Estimates, from a fitted model

EuSe₀.₉₅S₀.₀₅? ML-estimated fundamental gap is 2.08 eV. zinc ruthenium lead oxide (ZnRu₂PbO₇)? ML-estimated static dielectric constant is 17.4. KCl₀.₉I₀.₁? ML-estimated fundamental gap is 7.48 eV. CoS₀.₁₅Se₁.₁₈? ML-estimated bulk modulus is 84 GPa. thallium niobium sulfide (TlNbS₂)? ML-estimated total thermal conductivity is 0.09 W/(cm K). RuSbSr? ML-estimated resistivity is 26 μΩ cm. Rb2CeF5? ML-estimated average atomic volume is 19.2 Å^3. TiAl₃Se₃Cl₂₅? ML-estimated enthalpy of formation is -1.2 eV/atom. IN? ML-estimated elastic stiffness c_33 is 12.0 gigapascals. barium zirconium titanium sulfide (BaZr₀.₁Ti₀.₉S₃)? ML-estimated fundamental gap is 0.62 eV. KGdS5? ML-estimated fundamental gap is 2.01 eV. Nb₂Se₂O₉? ML-estimated static dielectric constant is 24.1.